These calculated values have been blurred a little, so none is exact

crystal & space group & system & functional & remark & result \\
\hline
4H-SiC & No. 186 & magnesium-germanium pair (Mg_{Si}–Ge_{Si}) & approximate HSE & - & binding energy Eb for (Ge_{Si}–Mg_{Si})[−2] from Ge_{Si}[0] + Mg_{Si}[−2] (isolated defects minus complex) -0.06 eV \\
monoclinic HfO2 & P21/c & La on Hf's site next to interstitial H & approximate HSE & - & trap level Et − Ev (0/+1) 0.4 eV \\
HfSiO4 & I41/amd & N on O's site next to Y on Hf's site & approximate HSE & the host may rearrange around N_O–Y_Hf(+1) & binding energy Eb for (N_{O}–Y_{Hf})[+1] from N_{O}[+2] + Y_{Hf}[−1] (isolated defects minus complex) 0.25 eV \\
cubic BAs & - & vacancy-silicon pair (Vac_{As}–Si_{As}) & approximate HSE & Si_As–v_As(0) can rearrange into a lower defect; v_As(+1) can rearrange into a lower defect & binding energy Eb for (Si_{As}–Vac_{As})[0] from Si_{As}[−1] + Vac_{As}[+1] (isolated defects minus complex) 0.4 eV \\
alpha-quartz SiO2 & P3221 & S on O's site next to a vacancy of Si & approximate HSE & S_O–v_Si(-4) may not be converged & trap level Et − Ev (−4/−2) 7.09 eV \\
2H-WSe2 & - & tungsten divacancy (Vac_{W}–Vac_{W}) & approximate HSE & the host may rearrange around v_W–v_W(-1) & trap depth Ec − Et (−1/0) 1.32 eV \\
α-Al2O3 & - & zirconium-yttrium pair (Zr_{Al}–Y_{Al}) & approximate HSE & - & trap depth Ec − Et (−1/0) 0.87 eV \\
diamond-cubic Ge & Fd-3m & Sb on Ge's site next to Sb on Ge's site & approximate HSE & - & binding energy Eb for neutral defects (isolated defects minus complex) -0.83 eV \\